Surrogate-model predictions

| compound | method | work of separation [J m⁻²] |
|---|---|---|
| cubic SrTl(100)/orthorhombic Pt2Ge3(100) interface | surrogate r2SCAN+rVV10 | 2.1 |
| rhombohedral BaGeF6(11-20)/monoclinic PrCuS2(001) interface | surrogate r2SCAN+rVV10 | 0.43 |
| F-43m BN(110) on Pnma GdAlO3(001) | surrogate r2SCAN+rVV10 | 2.39 |
| cubic ZnSe(110)/cubic KBr(110) interface | surrogate r2SCAN+rVV10 | 0.26 |